Estimates, from a fitted model

Columns: ML-estimated elastic constant C11 [GPa]; ML-estimated formation enthalpy [eV atom⁻¹]; ML-estimated volume per atom [Å³ per atom]; ML-estimated bulk modulus [GPa]; ML-estimated highest phonon frequency [wavenumbers]
TmEr: 84 -0.08 30.2 44.8 125
RbB3Pt6: 274 -0.29 14.79 179 629
TiTa: 176 -0.02 17.75 138 245
VCO3: 285 -1.98 9.48 131 1407
BaMg3Cd12Te16: 52 -0.68 33.9 37.9 254
BaTeIr5: 242 -0.27 19.31 144 227
BaMgTi2O6: 264 -3.35 11.74 125 747
Ir3S8: 232 -0.47 16.47 128 486
Nb0.1Ca0.9: 29.2 0.01 40.6 19.6 194
MgTm3: 70 -0.09 28.2 44.9 180
LuNi2B2N: 319 -0.77 10.32 207 1001
Tl2NaBr3: 30.3 -1.16 32.1 18.0 117
Ru(TeO4)2: 240 -1.04 11.89 136 848
NiTaAu: 272 -0.23 14.99 209 216
Ni2Mn2HoH: 183 -0.36 13.38 109 591
Na3Sb2Br9: 24.1 -1.14 32.9 14.4 208